NbCoPd (Cmcm, orthorhombic)
functional: ML-r2SCAN
(ρλ)_max (worst transport axis): 33.3 ×10⁻¹⁶ Ω m²

Mo₂NbZnN (P4/mmm, tetragonal)
functional: ML-r2SCAN
(ρλ)_max (worst transport axis): 15.1 ×10⁻¹⁶ Ω m²

Mn2WAl (Ama2)
functional: ML-r2SCAN
(ρλ)_max (worst transport axis): 28.3 ×10⁻¹⁶ Ω m²

Mo4CoIr3 (I4/mmm)
functional: ML-r2SCAN
(ρλ)_max (worst transport axis): 12.2 ×10⁻¹⁶ Ω m²

Sr₂LaB₁₈ (P4/mmm, tetragonal)
functional: ML-r2SCAN
(ρλ)_max (worst transport axis): 63 ×10⁻¹⁶ Ω m²

Ti₄AuC₂Sb (P6̄m2, hexagonal)
functional: ML-r2SCAN
(ρλ)_max (worst transport axis): 28.4 ×10⁻¹⁶ Ω m²

Ta4Nb4Ag (I4/mmm)
functional: ML-r2SCAN
(ρλ)_max (worst transport axis): 14.1 ×10⁻¹⁶ Ω m²

Mg₂Sc₄Ag₃Ir₃ (P6₃/mmc, hexagonal)
functional: ML-r2SCAN
(ρλ)_max (worst transport axis): 22.1 ×10⁻¹⁶ Ω m²

CaPd₅Te₂ (I4/mmm, tetragonal)
functional: ML-r2SCAN
(ρλ)_max (worst transport axis): 27.3 ×10⁻¹⁶ Ω m²

CaPdIn₅ (P4/mmm, tetragonal)
functional: ML-r2SCAN
(ρλ)_max (worst transport axis): 16.5 ×10⁻¹⁶ Ω m²

Zr₄N₃ (I4/mmm, tetragonal)
functional: ML-r2SCAN
(ρλ)_max (worst transport axis): 15.5 ×10⁻¹⁶ Ω m²

LaScZn₄ (Cmcm, orthorhombic)
functional: ML-r2SCAN
(ρλ)_max (worst transport axis): 27.9 ×10⁻¹⁶ Ω m²

Co₉Ni₇P₆ (P3̄1m, trigonal)
functional: ML-r2SCAN
(ρλ)_max (worst transport axis): 36.1 ×10⁻¹⁶ Ω m²

Ca₂ZnGe (P2₁/m, monoclinic)
functional: ML-r2SCAN
(ρλ)_max (worst transport axis): 520 ×10⁻¹⁶ Ω m²

FeCu6Ga (P4/mmm)
functional: ML-r2SCAN
(ρλ)_max (worst transport axis): 13.2 ×10⁻¹⁶ Ω m²

Hf₃Pd₂W₂As₄ (Pm, monoclinic)
functional: ML-r2SCAN
(ρλ)_max (worst transport axis): 61 ×10⁻¹⁶ Ω m²